Surrogate-model predictions

[ML-estimated r²SCAN+rVV10] Si3N4 (10-10) [P63/m]/BaF2 (111) [Fm-3m]: interfacial work of separation = 1.39 J/m2
[ML-estimated r²SCAN+rVV10] P4/mmm MnGa(001) on P63/mmc Sr(10-11): interfacial work of separation = 1.97 J/m2
[ML-estimated r²SCAN+rVV10] SrPd2 (100) [Fd-3m]/MgAu (110) [Pm-3m]: interfacial work of separation = 2.18 J/m2
[ML-estimated r²SCAN+rVV10] P6/mmm NbAu2(10-10) on P21/c MoO2(010): interfacial work of separation = 3.23 J/m2
[ML-estimated r²SCAN+rVV10] Hf (0001)/OsB2 (110) (ruthenium diboride structure) (remark: this method has passed no lab check, and failed one on pairs that react): interfacial work of separation = 5.28 J/m2
[ML-estimated r²SCAN+rVV10] Y (0001)/Si-ended Mo3Si (110) (A15 structure) (remark: this method has passed no lab check, and failed one on pairs that react): interfacial work of separation = 3.18 J/m2
[ML-estimated r²SCAN+rVV10] NbIr3 (110) [Pm-3m]/AlP (110) [F-43m] (remark: this method failed a lab check: work of separation): interfacial work of separation = 3.91 J/m2
[ML-estimated r²SCAN+rVV10] P63/mmc Ti2InN(0001) on Fm-3m Rb2Te(111) (remark: this method failed a lab check: work of separation): interfacial work of separation = 0.99 J/m2